hexagonal Hf(10-10)/tetragonal CdZnTe2(100) [zincblende (110)] interface, coincidence cell 2; ML-r2SCAN+rVV10 (remark: this method failed a lab check); work of interfacial separation: 1.99 J/m^2
cubic Ag(111)/tetragonal LaSF(001) interface; ML-r2SCAN+rVV10 (remark: this method failed a lab check); work of interfacial separation: 0.81 J/m^2
cubic LaPd3(100)/tetragonal Sr3SiO5(101) interface; ML-r2SCAN+rVV10 (remark: this method failed a lab check); work of interfacial separation: 1.62 J/m^2
trigonal La2O2S(0001)/rhombohedral Al2O3(0001) interface; ML-r2SCAN+rVV10 (remark: this method failed a lab check); work of interfacial separation: 1.73 J/m^2